Machine-learning estimates, not calculations

Q: What does ML-predicted r2SCAN+rVV10 give for a Pd(001) coating on wurtzite-type AlN(11−20) (remark: this method failed its lab check)?
A: The work of separation is 2.46 J/m².

Task: estimate the ML-predicted r2SCAN+rVV10 result for P63/m Nb3Se4(10-10) on P-1 HfZrO4(101) [baddeleyite (-101)] (remark: this method failed a lab check: work of separation).
Answer: work of separation 1.27 J/m²

Q: What does ML-predicted r2SCAN+rVV10 give for the tetragonal Hf2Si(101)/orthorhombic WP2(010) interface?
A: The work of separation is 3.45 J/m².

Q: What does ML-predicted r2SCAN+rVV10 give for the hexagonal Zr3Al3C5(0001)/cubic TmIn3(111) interface?
A: The work of separation is 2.25 J/m².

Task: estimate the ML-predicted r2SCAN+rVV10 result for the hexagonal CoSn(10-10)/orthorhombic WTe2(001) interface.
Answer: work of separation 0.86 J/m²

Q: What does ML-predicted r2SCAN+rVV10 give for Ce(001) on B-ended TiB2(0001) (aluminium diboride structure) (remark: this method has passed no lab check, and failed one on pairs that react)?
A: The work of separation is 5.1 J/m².

Task: estimate the ML-predicted r2SCAN+rVV10 result for the cubic YAg(110)/monoclinic Nb6C5(11-1) interface.
Answer: work of separation 3.43 J/m²

Q: What does ML-predicted r2SCAN+rVV10 give for the orthorhombic TaIrTe4(001)/hexagonal ZnS(10-10) interface (remark: this method failed a lab check: work of separation)?
A: The work of separation is 0.44 J/m².

Task: estimate the ML-predicted r2SCAN+rVV10 result for the cubic PtIn2(110)/cubic TiTc(100) interface.
Answer: work of separation 2.92 J/m²

Q: What does ML-predicted r2SCAN+rVV10 give for the cubic Ti3InN(110)/cubic LuRh2(110) interface?
A: The work of separation is 5.23 J/m².

Q: What does ML-predicted r2SCAN+rVV10 give for the cubic TbHg(100)/rhombohedral GeTe(11-20) interface (remark: this method failed a lab check: work of separation)?
A: The work of separation is 2.42 J/m².

Task: estimate the ML-predicted r2SCAN+rVV10 result for Fm-3m Ag(110) on P63/m Nb3Se4(10-10).
Answer: work of separation 1.18 J/m²

Q: What does ML-predicted r2SCAN+rVV10 give for Pm-3m BaZrO3(100) on P4/nmm NaMgAs(001)?
A: The work of separation is 1.58 J/m².

Task: estimate the ML-predicted r2SCAN+rVV10 result for the trigonal TiSe2(0001)/cubic Nb3Te(111) interface.
Answer: work of separation 2.19 J/m²

Task: estimate the ML-predicted r2SCAN+rVV10 result for Pbca ZnAs(001) on P-3m1 Pd3P2S8(0001).
Answer: work of separation 0.33 J/m²

Task: estimate the ML-predicted r2SCAN+rVV10 result for the rhombohedral NaHF2(01-12)/tetragonal Ca4Bi2O(001) interface.
Answer: work of separation 0.57 J/m²

Q: What does ML-predicted r2SCAN+rVV10 give for the cubic HfC(100)/tetragonal HfO2(001) interface (remark: this method failed a lab check: work of separation)?
A: The work of separation is 1.86 J/m².

Task: estimate the ML-predicted r2SCAN+rVV10 result for I41/amd Zr9S2(001) on I4/mcm W5Si3(100).
Answer: work of separation 4.18 J/m²

Q: What does ML-predicted r2SCAN+rVV10 give for the cubic ScSe(100)/orthorhombic Cu2SnTe3(121) interface?
A: The work of separation is 0.83 J/m².

Task: estimate the ML-predicted r2SCAN+rVV10 result for the trigonal SiO2(10-11)/orthorhombic Ba2ZnBi2(010) interface.
Answer: work of separation 1.41 J/m²

Task: estimate the ML-predicted r2SCAN+rVV10 result for Pnnm Pd2B(010) on P63/mmc Tl(0001).
Answer: work of separation 1.85 J/m²

Task: estimate the ML-predicted r2SCAN+rVV10 result for a Re(0001) coating on HfO2(−111) (baddeleyite type) (remark: this method failed a lab check: a work of adhesion's change between two substrates).
Answer: work of separation 1.55 J/m²

Task: estimate the ML-predicted r2SCAN+rVV10 result for a TiAl(101) coating on fluorite-type CeO2(110) (remark: this method failed a lab check: a work of adhesion's change between two substrates).
Answer: work of separation 2.28 J/m²

Task: estimate the ML-predicted r2SCAN+rVV10 result for the tetragonal CuAl2(211)/cubic KCl(100) interface (remark: this method failed a lab check: work of separation).
Answer: work of separation 0.32 J/m²

Task: estimate the ML-predicted r2SCAN+rVV10 result for the orthorhombic TaNi3(010)/trigonal BiPO4(10-10) interface (remark: this method failed a lab check: work of separation).
Answer: work of separation 1.92 J/m²

Task: estimate the ML-predicted r2SCAN+rVV10 result for Al3Sc(111) on N-ended TaN(10−12) (tungsten carbide structure) (remark: this method has passed no lab check, and failed one on pairs that react).
Answer: work of separation 2.91 J/m²

Task: estimate the ML-predicted r2SCAN+rVV10 result for the rhombohedral Bi4Se3(0001)/cubic ThRh3(111) interface.
Answer: work of separation 2.1 J/m²

Task: estimate the ML-predicted r2SCAN+rVV10 result for I4/mmm Mn2Au(110) on P63/mcm Ti5Si3(0001).
Answer: work of separation 3.04 J/m²

Q: What does ML-predicted r2SCAN+rVV10 give for the cubic SrMnO3(111)/rhombohedral ZnPdF6(01-12) interface?
A: The work of separation is 1.54 J/m².

Q: What does ML-predicted r2SCAN+rVV10 give for Fm-3m Al(111) on Pnma BaBr2(100) (remark: this method failed a lab check: work of separation)?
A: The work of separation is 0.29 J/m².

Task: estimate the ML-predicted r2SCAN+rVV10 result for the hexagonal LaZn5(10-10)/hexagonal Ti(10-10) interface.
Answer: work of separation 3.29 J/m²

Task: estimate the ML-predicted r2SCAN+rVV10 result for Fm-3m NiSi2(111) on Cmcm CaAg(010).
Answer: work of separation 1.85 J/m²